Estimates from a network trained on simulations for possibly hypothetical materials (not calculations)

ML-PBEsol + spin-orbit coupling run on cubic InIr₃ [Pm3̄m] finished: electrical resistivity at 300 K = 31.6 uOhm cm
ML-r2SCAN run on MnAuAl [Pnma] finished: electrical resistivity at 300 K = 23.5 uOhm cm
ML-PBEsol + spin-orbit coupling run on Hf2GaAs3 [P-4m2] finished: electrical resistivity at 300 K = 31.9 uOhm cm
ML-r2SCAN run on cubic MnSi [P2₁3] finished: electrical resistivity at 300 K = 51 uOhm cm
ML-r2SCAN run on rhombohedral RhCu [R3̄m] finished: electrical resistivity at 300 K = 7.4 uOhm cm
ML-r2SCAN run on tetragonal Na₆Sr₃Ca₆Bi₃N₁₁ [P4mm] finished: electrical resistivity at 300 K = 47 uOhm cm
ML-PBEsol run on Sc2PSe [R-3m] finished: electrical resistivity at 300 K = 16.3 uOhm cm
ML-PBEsol + spin-orbit coupling run on orthorhombic MgTi₃C₄ [Cmmm] finished: electrical resistivity at 300 K = 15.6 uOhm cm
ML-PBEsol + spin-orbit coupling run on hexagonal PdCd₂In [P6₃/mmc] finished: electrical resistivity at 300 K = 9.5 uOhm cm
ML-PBEsol + spin-orbit coupling run on tetragonal ZrLiSb₂ [P4/nmm] finished: electrical resistivity at 300 K = 30.9 uOhm cm
ML-r2SCAN run on tetragonal Pt₄B [P4/nmm] finished: electrical resistivity at 300 K = 11.7 uOhm cm
ML-r2SCAN run on hexagonal Nb₃Sb₃Te [P6₃/m] finished: electrical resistivity at 300 K = 118 uOhm cm